# Predictions of a model fitted to DFT for known or invented materials

Crystal & Space group & System & Theory & Remark & Result \\
\hline
PbTiO3 & #99 & point defect Tl_Pb, under the most favorable growth conditions for the defect & ML-r2SCAN with HSE06 band edges & further charges may be stable & formation energy for EF in the middle of the band gap 0.0 eV \\
Ba6SrBe2Al6O18 & #166 & - & ML-DFT-HSE06 & - & estimated energy gap 5.4 eV \\
TiSnO4 & #4 & point defect Ti_i & ML-DD-RSH-CAM & further charges may be stable & trap level Et − Ev (1+/0) 4.4 eV \\
(1 0 0)-oriented ThSiC2 surface & #122 & - & ML-DFT-r2SCAN & - & ionisation energy 3.9 eV \\